Calculated results with some random noise added

{"formula": "monoclinic HfO2", "case": "H_i-Ti_Hf complex", "xc": "approximate DFT-HSE06", "association energy for (Ti_Hf–H_i)[1+] from Ti_Hf[0] + H_i[1+] (isolated defects minus complex) [eV]": 0.1}